Estimates for ideal, clean interfaces

Crystal; Method; Remark; Work of separation W_sep [J/m²]
tetragonal GeO2(100) on Ag2SiO3(001); estimated r2SCAN+rVV10; -; 0.48
Sn(110) on LaCu2(10-11); estimated r2SCAN+rVV10; -; 2.11
TiRu(100) on PtAs2(100); estimated r2SCAN+rVV10; this method failed a lab check: work of separation; 3.52
I-4 Cu2ZnGeTe4(100) on Fm-3m CaSe(100); estimated r2SCAN+rVV10; -; 0.27
Pd13Te3(100) on LaSF(001); estimated r2SCAN+rVV10; this method failed a lab check: work of separation; 1.55
P41212 Ti5Si4(001) on R-3m CuCrO2(1-102); estimated r2SCAN+rVV10; this method failed a lab check: work of separation; 1.86
Ag(100) on body-centered cubic W(111); estimated r2SCAN+rVV10; -; 2.87
Cmcm CrB(111) on P4/nmm AgLaOS(001); estimated r2SCAN+rVV10; this method failed a lab check: work of separation; 1.71